Estimated by a model fitted to DFT

According to surrogate r2SCAN+rVV10, CoPt(100) on a Ta2C(10-10) substrate has a W_sep of 5.4 J m⁻². At the surrogate r2SCAN+rVV10 level, YAg(111) on a Na3Sb(0001) substrate (remark: this method failed a lab check: work of separation) shows a W_sep of 1.3 J m⁻².